Approximate values: calculated results with some random noise added.

For interstitial hydrogen diffusion in Al2O3 (C2/m, #12, θ-phase, charge state -1), the approximate r2SCAN meta-GGA ΔEm ([0 1 0] direction) is about 1.12 eV.
If approximate r2SCAN meta-GGA is used for interstitial hafnium diffusion in Cu2O (Pn-3m, #224, cuprite, charge state +2) (remark: At the lowest form or the saddle a carrier is only weakly bound, and spreads over much of the supercell; The lowest form's or the saddle's largest moves, in the smaller cell and then in HSE06, add up to over 0.8 Å, so HSE06's value is less sure; At the highest saddle the closed shell isn't the lowest electronic state), the resulting E_mig for 3D diffusion is 0.47 eV.
According to approximate HSE06 hybrid DFT, the E_mig for 3D diffusion for diffusion of oxygen-site fluorine via oxygen vacancies in GeO2 (P3121, #152, α-quartz, charge state +1) equals 3.84 eV.
Method: approximate HSE06 hybrid DFT; property: ΔEm ([1 -1 0] direction); structure: diffusion of germanium-site indium via germanium vacancies in GeO2 (P42/mnm, #136, rutile, charge state -5) (remark: The guest and the vacancy have formal charges of one sign, so they may repel, and be kept together only by the definition); value: about 2.71 eV.
For reference, the approximate HSE06 hybrid DFT E_mig for 3D diffusion for interstitial fluorine diffusion in Si (Fd-3m, #227, diamond-cubic, charge state +1) (remark: At the lowest form or the saddle a carrier is only weakly bound, and spreads over much of the supercell) is 2.12 eV.
If approximate r2SCAN meta-GGA is used for diffusion of oxygen-site sulfur via oxygen vacancies in HfSiO4 (I41/amd, #141, zircon-type, charge state 0) (remark: At the highest saddle the closed shell isn't the lowest electronic state), the resulting E_mig for 3D diffusion is about 4.38 eV.
The entry for K migration by the interstitial mechanism in HfO2 (P21/c, monoclinic, charge +1) records the approximate r2SCAN meta-GGA ΔEm ([0 1 0] direction) as about 2.22 eV.
Evaluating the migration barrier in the (0 0 1) plane for interstitial vanadium diffusion in SiC (P63mc, #186, 4H, charge state 0, unpaired electrons: 1) (remark: The lowest form's or the saddle's largest moves, in the smaller cell and then in HSE06, add up to over 0.8 Å, so HSE06's value is less sure) with approximate r2SCAN meta-GGA gives about 2.9 eV.
The approximate HSE06 hybrid DFT data give the E_mig for 3D diffusion for interstitial zinc diffusion in GaP (F-43m, #216, zinc-blende, charge state +2) as about 0.70 eV.
